Formula  Space group  System  Theory  Remark  Result
LaRh5Sb2  No. 25  -  ML-r²SCAN  -  estimated VBM–CBM gap 0.00 eV
trigonal La2O2S(0001)/cubic CsCl(110) interface  -  -  ML-r²SCAN+rVV10 with HSE06 band edges  -  valence band lineup (film measured from the substrate) 1.71 eV
Pd2SeF6  P-3m1  -  ML-r²SCAN  -  CBM effective mass 1.92 mₑ
α2-Ti3Al(0001)/trigonal Se(10-10)  -  -  ML-r²SCAN+rVV10  this method failed a lab check  work of separation per unit area 4.08 J/m2
SrPdIn2  Cmcm  (131) surface  ML-r²SCAN+rVV10  -  work function Φ 3.61 eV
rock-salt magnesia  -  vanadium on the magnesium site  ML-r²SCAN with HSE06 band edges  further charges may be stable  donor level (+1/0) above Ev 4.26 eV
Ra7Ba25O32  No. 187  Tm_Ba  ML-HSE  further charges may be stable; 4f levels left out  donor level (+1/0) above Ev 3.33 eV
AlxGa1−xSb (x = 0.875)/GaAs heterojunction, strained to InP (110)  -  -  ML-HSE06 + spin-orbit coupling  this method failed a lab check  valence band lineup (first layer measured from the second layer) 0.41 eV
Ba2Li3La3Mo4O18  No. 141  -  ML-r²SCAN  -  estimated VBM–CBM gap 0.22 eV
C14H9F5Te2O2  No. 4  -  ML-r²SCAN+rVV10  -  CBM effective mass 4.6 mₑ
Sc2Se3 (scandium(III) selenide)  No. 70  Te_Se  ML-r²SCAN with HSE06 band edges  further charges may be stable  acceptor level (0/−1) above Ev 1.84 eV
a-B2O3/Ge heterojunction  -  -  ML-r²SCAN with hybrid band edges  a learned potential made the glass; this method failed a lab check  electron injection barrier 4.88 eV
CaVSb2O8  No. 65  -  ML-r²SCAN+U  without LO-TO splitting  highest-frequency Γ mode without LO–TO splitting 786 cm^-1
LiMnPO4 (LMP)  No. 63  -  ML-HSE  -  high-frequency dielectric constant 2.86
ML ZrSe2 contacted by Ni(110)  -  -  ML-r²SCAN+rVV10  -  rigid work of separation 1.60 J/m2
P12SiO20(310) surface  No. 197  -  ML-r²SCAN  -  E_surf 0.11 J/m2